Estimates for ideal, clean interfaces

With ML-estimated r2SCAN+rVV10, we obtain for Fm-3m VH2(111) on F-43m AlSb(111)B (remark: this method failed a lab check: work of separation) a W_sep of 0.87 J/m².
Calculations on TiO(001) [C2/m] on a CaZn2P2(10-11) [P-3m1] substrate with ML-estimated r2SCAN+rVV10 (remark: this method failed a lab check: work of separation) yield a W_sep of 1.43 J/m².
Calculations on Pnma Pt2Ge3(001) on P4/nmm LaOF(101) with ML-estimated r2SCAN+rVV10 (remark: this method failed a lab check: work of separation) yield a W_sep of 0.9 J/m².